According to ML-r2SCAN+rVV10, a neutral S vacancy defect in GeAs₄S₈ (No. 216) (S-rich conditions) has a formation enthalpy of 0.9 eV. According to ML-r2SCAN, a neutral Se vacancy defect in Bi₄N₂Se₃ (No. 164) (Se-rich conditions) has a formation enthalpy of 1.5 eV. According to ML-r2SCAN, a neutral S vacancy defect in ordered CuSe₀.₂₅S₀.₇₅ (No. 215) (S-rich conditions) has a formation enthalpy of 1.1 eV. According to ML-r2SCAN+rVV10, a neutral Sb vacancy defect in Ga₄FeSb₅ (No. 160) (Sb-rich conditions) has a formation enthalpy of 2.2 eV.